## KTaxNb1−xO3 (x = 0.5)/KNbxSb1−xO3 (x = 0.5) heterojunction, pseudomorphic on PbHf0.75Ti0.25O3(001)
an ML model of a dielectric-dependent hybrid+SOC results
remark: this method failed a lab check
valence band lineup (KTa0.5Nb0.5O3 measured from KNb0.5Sb0.5O3): 0.35 eV

## tetragonal Y2VRu5Si2 in P4/mbm, no. 127
ML-r²SCAN results
predicted Eg: 0.00 eV

## orthorhombic BiAsP2O6 in Cmcm, no. 63
ML-r²SCAN+rVV10 results
hole effective mass mh*: 1.60 m0

## a-GeBSe (atomic ratio Ge:B:Se = 46:22:32)
ML-r²SCAN+rVV10 results
remark: a learned potential made the glass
material density: 4.59 g/cm^3

## amorphous Fe75Mg25 oxide
ML-r²SCAN results
remark: a learned potential made the glass
ε(0): 13.8

## monoclinic Sn2MoO5 (100) surface in P21/c, no. 14, from the bulk band edges
ML-r²SCAN results
VBM depth below vacuum: 5.96 eV

## a-Si30.6Ta4.2O52.2N13
an ML model of a learned potential results
mass density ρm: 3.08 g/cm^3

## trigonal Rb2Ba3Mg6Sb2P6 in P-3m1, no. 164, at 300 K
ML-r²SCAN results
isotopically pure lattice thermal conductivity: 3.02 W/m-K

## tetragonal K2SrF4 in I4/mmm, no. 139
ML-r²SCAN+U results
remark: without LO-TO splitting
ω_max(Γ): 360 cm^-1

## Na(110) on a Hf-terminated SrHfO3(101) (orthorhombic perovskite structure) substrate
ML-r²SCAN+rVV10 with HSE06 band edges results
φBn: 1.03 eV

## SrMg2Cd3 in P6/mmm, (20-21) surface
ML-RPBE results
adsorption energy of atomic nitrogen at the GGA-RPBE level: 0.00 eV

## orthorhombic Ba2MgS3 (101) surface in Pnma, no. 62, from the bulk band edges
ML-HSE06 results
VBM depth below vacuum: 4.66 eV